AuPtPS2 (Cmc21) was studied in ML-r²SCAN, where its effective g33 along the optimum direction equals 24 mV m/N. Be3Mn4Ge3O12W (P-43n) was studied in ML-r2SCAN+U and HSE06, where its effective g33 along the optimum direction equals 33 mV m/N. BaTiGe3O9 (P-6c2) was studied in ML-r²SCAN, where its effective g33 along the optimum direction equals 6 mV m/N. Within ML-r²SCAN, wurtzite BSb is found to have an effective g33 along the optimum direction of 13 mV m/N. Within ML-r²SCAN, BaLaMgTaO6 (Pc) is found to have an effective g33 along the optimum direction of 7 mV m/N. HgMg2Se3 (Cc) was studied in ML-r2SCAN+rVV10 and r2SCAN, where its effective g33 along the optimum direction equals 70 mV m/N. Within ML-PBEsol+U, Ga2Fe3BiSe3S6 (R3c) is found to have an effective g33 along the optimum direction of 30 mV m/N. B2PAs (I-42d) was studied in ML-r2SCAN+rVV10 and r2SCAN, where its effective g33 along the optimum direction equals 8 mV m/N.